Surrogate-model predictions

formula; method; remark; result
TiAl(101) coating on Ti-terminated PbTiO3(100); ML-estimated r²SCAN+rVV10; this method failed a lab check: a work of adhesion's change between two substrates; interfacial cleavage energy 2.16 J m-2
Pnma TcP3(100) on top of R-3c Al2O3(01-12); ML-estimated r²SCAN+rVV10; -; work of separation (WoS) 0.81 J m-2
Pm-3m SrTiO3(110) on top of F-43m LiZnP(110); ML-estimated r²SCAN+rVV10; -; work of separation (WoS) 1.35 J m-2
Pm-3m TiIr3(110) on top of P-3m1 Ni2In3(0001); ML-estimated r²SCAN+rVV10; -; work of separation (WoS) 3.86 J m-2
Pnma Ca3SiO(100) on top of P42/mnm MgF2(110); ML-estimated r²SCAN+rVV10; -; work of separation (WoS) 0.81 J m-2
I4/mcm SrS2(112) on F-43m BAs(110); ML-estimated r²SCAN+rVV10; -; work of separation (WoS) 0.81 J m-2
Cmcm CsCuO(110) on P-4m2 HgCdTe2(100) [zincblende (110)]; ML-estimated r²SCAN+rVV10; -; work of separation (WoS) 0.26 J m-2
P63/mmc Er(0001) on top of Im-3m Nb(111); ML-estimated r²SCAN+rVV10; -; work of separation (WoS) 3.19 J m-2
Fm-3m HoS(100) on top of Fd-3m Ge(100); ML-estimated r²SCAN+rVV10; this method failed a lab check: work of separation; work of separation (WoS) 1.62 J m-2
P63/mmc Ti2GaN(0001) on top of Pnma NiGe(011); ML-estimated r²SCAN+rVV10; -; work of separation (WoS) 3.79 J m-2
Fm-3m Ir(100) on top of Fd-3m PrPt2(110); ML-estimated r²SCAN+rVV10; -; work of separation (WoS) 4.44 J m-2
Pm-3m ScRh3(110) on top of Pmn21 AgCd2GaS4(100); ML-estimated r²SCAN+rVV10; this method failed a lab check: work of separation; work of separation (WoS) 2.29 J m-2
P63/mcm Ta5N6(0001) on top of P63mc MgTe(10-10); ML-estimated r²SCAN+rVV10; this method failed a lab check: work of separation; work of separation (WoS) 1.37 J m-2
Pnma YScO3(100) on top of Pnma YF3(010); ML-estimated r²SCAN+rVV10; -; work of separation (WoS) 1.44 J m-2
Fd-3m La2Hf2O7(110) on top of R-3m RbLaO2(10-14); ML-estimated r²SCAN+rVV10; -; work of separation (WoS) 1.03 J m-2
Fm-3m NiSi2(111) on I4/mcm Fe2B(101); ML-estimated r²SCAN+rVV10; -; work of separation (WoS) 3.73 J m-2
Cmcm HfSi2(001) on P-6m2 ZrTe(10-11); ML-estimated r²SCAN+rVV10; -; work of separation (WoS) 2.37 J m-2
R-3 CaSnO3(0001) on top of R-3m NaScO2(0001); ML-estimated r²SCAN+rVV10; -; work of separation (WoS) 1.93 J m-2
I41/a SrMoO4(001) on top of P21/c ZnAs2(100); ML-estimated r²SCAN+rVV10; -; work of separation (WoS) 0.55 J m-2
Pm-3m Cu3Au(111) on top of Pbcn Mo2C(010); ML-estimated r²SCAN+rVV10; -; work of separation (WoS) 3.63 J m-2
Fm-3m Cu(100) on Fm-3m SrS(100); ML-estimated r²SCAN+rVV10; this method failed a lab check: work of separation; work of separation (WoS) 0.89 J m-2
Im-3m W(100) on top of I4/mcm W2B(001); ML-estimated r²SCAN+rVV10; -; work of separation (WoS) 6.18 J m-2
TiN(001) coating on NbC(110); ML-estimated r²SCAN+rVV10; this method has passed no lab check, and failed one on pairs that react; interfacial cleavage energy 2.77 J m-2
Fm-3m PbSe(110) on top of Fm-3m PbS(100); ML-estimated r²SCAN+rVV10; -; work of separation (WoS) 0.46 J m-2
Fm-3m CeO2(110) on top of P21/m In6S7(101); ML-estimated r²SCAN+rVV10; -; work of separation (WoS) 0.64 J m-2
I-42d CdSnAs2(110) on top of Pnma LaLuO3(001); ML-estimated r²SCAN+rVV10; -; work of separation (WoS) 1.22 J m-2
P63/mcm Zr5Si3(0001) on top of Pnma SnSe(100); ML-estimated r²SCAN+rVV10; this method failed a lab check: work of separation; work of separation (WoS) 2.05 J m-2
R-3c RhF3(01-12) on top of P21/m TiS3(001); ML-estimated r²SCAN+rVV10; -; work of separation (WoS) 0.52 J m-2
P63/mmc Ti2InN(0001) on top of Pnma NiSi(111); ML-estimated r²SCAN+rVV10; -; work of separation (WoS) 4.52 J m-2
P42/mnm TiO2(101) on top of P-1 HfZrO4(101) [baddeleyite (-101)]; ML-estimated r²SCAN+rVV10; -; work of separation (WoS) 1.94 J m-2
Pnma Co2Si(101) on top of Pnma PtGe(101); ML-estimated r²SCAN+rVV10; -; work of separation (WoS) 4.07 J m-2
Cmcm TaB(111) on top of P42/mnm MnO2(100); ML-estimated r²SCAN+rVV10; this method failed a lab check: work of separation; work of separation (WoS) 3.27 J m-2